Estimates, from a fitted model

Columns: ML-estimated bulk modulus [GPa]; ML-estimated formation enthalpy [eV/atom]
cesium rubidium chloride Cs₀.₉₂Rb₀.₀₈Cl 18, -2.30
lithium copper oxide Li₃CuO₃ 69, -1.65
P4₂/n FeTi(OH)₆ 67, -1.57
Te₂Pd₀.₇₂Au₀.₂₈ 62, -0.23
Sb7As3 42, -0.03
chromium selenide bromide 19, -0.86
BaCS3 26, -1.13
Er₀.₀₅Dy₀.₉₅ intermetallic 42, -0.06